ML estimates:

Crystal & Symmetry & Case & Method & Remark & Result \\
\hline
Fe$_2$MnIn & Fm$\bar{3}$m & (110)-oriented surface & ML-RPBE & - & DFT-RPBE adsorption energy E$_{ads}$ of Cl -1.35 eV \\
Fe4Ni15As & P4/mmm & - & ML-r2SCAN & - & ω$_p$ 3.93 eV \\
FeSn$_4$Pt & Fm$\bar{3}$m & (111)-oriented surface & ML-LDA & - & E$_{vac}$ − E$_F$ 4.45 eV \\
Sr$_3$GaN$_3$ & Pnma & - & ML-r2SCAN & without LO-TO splitting & highest optical phonon frequency at Γ 611 cm⁻¹ \\